Calculated results with some random noise added

- monoclinic HfO2 (P21/c), nearest-neighbor pair of a Sr_Hf substitution and C substituting for O: approximate HSE06 energy gain upon C_O(+4) + Sr_Hf(-2) → C_O–Sr_Hf(+2) 3.04 eV